Machine-learning estimates (not first-principles results)

Compound, Functional, Remark, Effective work function [eV]
a-HfSiO4 with a Mg3Pt overlayer, ML-r2SCAN meta-GGA, a learned potential made the glass; this method failed a lab check, 3.72
"a-HfSiO4 with a crystalline W3MoC4 overlayer, with 2 O/nm² at the interface", ML-r2SCAN meta-GGA, a learned potential made the glass; this method failed a lab check, 5.14
a-HfSiO4 with a Tl3Sr overlayer, ML-r2SCAN meta-GGA, a learned potential made the glass; this method failed a lab check, 3.69
a-SiO2 with a Cu overlayer, ML-r2SCAN meta-GGA, a learned potential made the glass; this method failed a lab check, 4.12
MnAl on amorphous SiO2, ML-r2SCAN meta-GGA, a learned potential made the glass; this method failed a lab check, 4.00
HfMo on amorphous Al2O3, ML-r2SCAN meta-GGA, a learned potential made the glass; this method failed a lab check, 3.72
Au3Cr on amorphous Al2O3, ML-r2SCAN meta-GGA, a learned potential made the glass; this method failed a lab check, 4.65
a-ZrO2 with a Ta3Y overlayer, ML-r2SCAN meta-GGA, a learned potential made the glass; this method failed a lab check, 3.61